Compound & Space group & Functional & Density [g/cm³] \\
\hline
trigonal Cu$_3$Sn$_4$As$_3$Se$_5$ & #157 & ML-DFT-r2SCAN & 5.57 \\
rhombohedral La$_6$CoZnIn$_2$ & #148 & ML-DFT-r2SCAN & 6.43 \\
YPaC2 & R-3m & ML-DFT-r2SCAN & 8.70 \\
HfMn2Ge3O12 & I41md & ML-DFT-HSE06 & 6.60 \\
hexagonal Mn$_3$In$_2$Mo$_3$O$_{12}$ & #182 & ML-DFT-r2SCAN & 5.79 \\
orthorhombic Ba$_2$Si$_5$N$_8$ & #31 & ML-DFT-HSE06 & 4.65 \\
orthorhombic Sc$_2$TiNi$_3$ & #71 & ML-DFT-r2SCAN & 5.72 \\
monoclinic Be$_2$Cu(BO$_3$)$_2$ & #12 & ML-DFT-r2SCAN & 3.37 \\
cubic ZrPdTe & #216 & ML-vdW-DF3-opt2 & 8.12 \\
orthorhombic MoRu$_4$Au & #47 & ML-DFT-r2SCAN & 13.3 \\
Bi8Gd(PF6)7F6 & P-1 & ML-DFT-r2SCAN & 5.03 \\
tetragonal TaWPt$_2$ & #123 & ML-DFT-r2SCAN & 19.5 \\
trigonal BaZr$_3$Nb$_2$N$_4$ & #150 & ML-DFT-r2SCAN & 7.04 \\
monoclinic Ge$_9$TeSe$_6$S$_2$ & #8 & ML-DFT-r2SCAN & 5.06 \\
tetragonal Gd$_4$SiO$_4$(TeO$_4$)$_3$ & #115 & ML-DFT-r2SCAN & 6.70 \\
trigonal NaBe$_3$ZnAgTe$_3$S$_2$ & #143 & ML-r2SCAN+rVV10 & 4.72 \\